Estimates, from a fitted model

Columns: ML-estimated total thermal conductivity [W/(cm K)]; ML-estimated melting point [kelvins]; ML-estimated bulk modulus [GPa]; ML-estimated Debye temperature [K]
LiCr(WO₄)₂: 0.0298, 1592, 120, 436
SrGa₂GeSe₆: 0.0070, 1126, 39, 220
In₀.₉B₀.₁N: 0.170, 1585, 140, 408
Nb₇B₈Ru₅.₉₅Rh₀.₀₅: 0.177, 2336, 300, 537
As10O18TiTl2: 0.0137, 825, 32, 259
BCuSeO: 0.0310, 1019, 61, 276
FeRb₂: 0.142, 552, 7.2, 93.2
In2Cl: 0.055, 523, 26, 152
MnNiBi₂O₆: 0.0193, 1340, 120, 331
Cr₅Pd₂P: 0.0341, 1511, 160, 355
SnSe₅: 0.0108, 660, 22, 168
Fe₂SiS₅: 0.0350, 1324, 66, 349
Co₂Sb₂O₇: 0.079, 1708, 180, 512
Sc0.92Yb0.08BO3: 0.134, 1959, 170, 659
Cs₂SnHgSe₄: 0.00441, 964, 17, 126
ZrSe₅: 0.0214, 950, 26, 166
CF₂KO₃Sc: 0.0240, 1123, 43, 398
AlSe₂NCl₄: 0.0117, 349, 10, 147
CuSbOCl₂: 0.0086, 677, 33, 219
cubic CuNiSb [F4̄3m]: 0.58, 1190, 120, 302
Tb₂In₂SO₅: 0.0458, 2050, 130, 357
SrZn2P1.4As0.6: 0.0395, 1555, 65, 346
Si₀.₀₆C₂.₉₄N₃.₇₁O₀.₂₂: 0.102, 576, 22, 319
Ba₀.₂Sr₀.₈CO₃: 0.0109, 1345, 60, 385